Machine-learning estimates, not calculations

When a complex of Ti replacing a Zr atom and a Zn atom occupying a Hf site in Hf0.5Zr0.5O2 in hafnia's polar orthorhombic form, with Hf and Zr in alternate (001) planes is calculated with surrogate HSE06 (remark: shallow levels aren't counted), the E_C − ε(+1/0) is 4.94 eV.
We ran estimated HSE06 on interstitial manganese beside a fluorine interstitial in diamond cubic Si [Fd-3m] (remark: shallow levels aren't counted) and found that its charge transition level (+1/0) below the conduction band minimum is 0.53 eV.
When the As_O-Hf_Al complex in θ-Al2O3 is calculated with ML-HSE06 (remark: shallow levels aren't counted), the +4/+3 transition level relative to the CBM (downward) is 6.05 eV.
When a complex of Si replacing a Sn atom and interstitial F in rutile SnO2 is calculated with surrogate HSE06 (remark: shallow levels aren't counted), the ε(+1/0) measured down from the conduction band edge is 2.33 eV.